crystal  symmetry  theory  lowest plasma frequency ω_p [eV]
SrCa2Au6  C2/m  ML-r²SCAN  3.75
BiAu5  C2/m  ML-r²SCAN  5.32
ordered Ba0.5Sr0.5AuAl2  Amm2  ML-r²SCAN  3.25
CaCuRhGe2  I-4m2  ML-r²SCAN  4.72
Ti3MoZn2  P4/mmm  ML-r²SCAN  2.34
CaYMg6  P4/mmm  ML-r²SCAN  4.59
LuHfGa6Cu4Ni3  R3m  ML-r²SCAN  3.06
Sr5Ti5Ga4Ir2  Pbam  ML-r²SCAN  0.82